amorphous Si78Ca22 oxynitride with 14% N / ML-r²SCAN+rVV10 (remark: a learned potential made the glass) / mass per unit volume 2.59 g/cm^3
CaSc2SiO4(OH)4 in I4_1/a / ML-HSE06 / estimated electronic band gap 6.17 eV
Mn2LuNbO6 in P2_1/c / ML-r²SCAN and HSE06 / total (electronic + ionic) dielectric constant 48.1
Ag2P3 in C2/m, T = 300 K / ML-r²SCAN / κ_lat without phonon-isotope scattering 1.48 W/m-K
C14H10Cl2N2 in P2_1/c / ML-HSE06 / estimated electronic band gap 3.42 eV
Mg5Hf3O11 in C2/m, point defect v_O (q = 0), O-rich conditions / ML-HSE06 / formation energy 6.67 eV
Ti(CO3)2 in Pa-3, interstitial H / an ML model of the study of a defect (r²SCAN+rVV10, against HSE06's band edges, with one trapped carrier's self-interaction removed) (remark: further charges may be stable) / mid-gap defect formation energy in the most favourable chemical-potential limit -0.44 eV
La3Au4Zn2 in C2/m / ML-r²SCAN / bare plasma frequency ω_pl 3.89 eV